Machine-learning estimates, not calculations

According to ML-predicted r²SCAN+rVV10, a Rh2O3 (100) (Pbcn)/Ho2O3 (100) (Ia-3) junction has a work of separation of 1.64 J/m².
At the ML-predicted r²SCAN+rVV10 level, a Pb (111) (Fm-3m)/KTbS2 (10-14) (R-3m) junction (remark: this method failed a lab check: work of separation) shows a work of separation of 0.49 J/m².
According to ML-predicted r²SCAN+rVV10, a NdPt2 (110) (Fd-3m)/LaScO3 (100) (Pnma) junction (remark: this method failed a lab check: work of separation) has a work of separation of 1.75 J/m².
At the ML-predicted r²SCAN+rVV10 level, Ni(111) on BN(0001) (layered boron nitride structure) (remark: this method failed its lab check) shows a work of separation of 0.39 J/m².